Machine-learning estimates, not calculations

formula  theory  remark  work of separation W_sep [J/m²]
Au(111) deposited on corundum-type Ga2O3(0001)  ML-estimated r²SCAN+rVV10  this method failed a lab check: a work of adhesion's change between two substrates  0.8
FeCo(110)/ilmenite-type CaSnO3(10-14)  ML-estimated r²SCAN+rVV10  this method failed a lab check: work of separation  1.9
Ta2Si(112)/Al4C3(0001)  ML-estimated r²SCAN+rVV10  this method failed a lab check: work of separation  2.3
Im-3m Li(110) on I4/mmm Sr2TiO4(001)  ML-estimated r²SCAN+rVV10  this method failed a lab check: work of separation  0.9